Compound & Space group & System & Theory & Result \\
\hline
lead lanthanum oxide Pb4La2O11 & P2_1/c & - & ML-r²SCAN & static dielectric constant 22.1 \\
tungsten boride WB & Cmcm & (111)-oriented surface & an ML model of the study of adsorption in HSE06+D4 (starting from r²SCAN's structures) & adsorption energy of H by HSE06+D4 -0.32 eV \\